Approximate values: calculated results with some random noise added.

Applied to titanium incorporated on the silicon sublattice (TiSi) in β-Si3N4, approximate HSE06 gives the double acceptor level (1-/2-) below Ec as 0.20 eV.
In approximate r2SCAN, the migration energy in the (0 0 1) plane associated with interstitial aluminum diffusion in bulk 2H-WS2 (+1 charge state) (remark: r2SCAN's barrier changed by -0.12 eV from the smaller supercell to the larger, so it may not be converged in the cell's size) is 1.7 eV.
For interstitial nickel diffusion in θ-Al2O3 (neutral), approximate HSE06 gives the E_mig along [0 1 0] as about 0.43 eV.
The approximate r2SCAN+rVV10 with HSE06 band edges number for the n-type Schottky barrier height of HfB2(10-11) [P6/mmm] on BaSi2O5(100) [Pnma] (remark: this method failed a lab check: a barrier's change between two metals on one substrate) is 1.80 eV.
